Estimates for ideal, clean interfaces

Ca(001) on AlF3(01−12) (rhombohedral trifluoride structure) was studied in estimated r2SCAN+rVV10 (remark: this method failed a lab check: a work of adhesion's change between two substrates), where its work of separation equals 1.09 J/m².

Be(0001) on top of ScB2(10−11) was studied in estimated r2SCAN+rVV10 (remark: this method has passed no lab check, and failed one on pairs that react), where its work of separation equals 2.62 J/m².

Within estimated r2SCAN+rVV10, Pm-3m TaIr3(100) on Pm-3m KZnF3(100) (remark: this method failed a lab check: work of separation) is found to have a work of separation of 1.93 J/m².

Within estimated r2SCAN+rVV10, P-3m1 Sm2O2S(01-11) on Pmc21 AlGaN2(100) [wurtzite (11-20)] is found to have a work of separation of 1.6 J/m².

Within estimated r2SCAN+rVV10, orthorhombic Nb5B6(010) grown on tetragonal CdZnTe2(100) [zincblende (110)] (remark: this method failed a lab check: work of separation) is found to have a work of separation of 2.12 J/m².

Within estimated r2SCAN+rVV10, tetragonal FeF2(110) grown on trigonal SiO2(10-11) is found to have a work of separation of 1.74 J/m².

Within estimated r2SCAN+rVV10, Pm-3m ZrRh3(100) on P4/mmm MnIr(112) is found to have a work of separation of 4.54 J/m².

Within estimated r2SCAN+rVV10, hexagonal K3Sb(0001) grown on orthorhombic KAuO2(001) is found to have a work of separation of 0.61 J/m².